The ML-estimated highest zone-center phonon frequency of CsGdSe2 lies near 177 cm⁻¹.
Similarly, the ML-estimated highest phonon frequency of GdSeBr is 214 cm⁻¹.
ML-estimated highest phonon frequency ω_max [Pr6O4BrN3] = 607 cm⁻¹
The ML-estimated highest optical phonon frequency of CsCdCO3F is 1400 wavenumbers.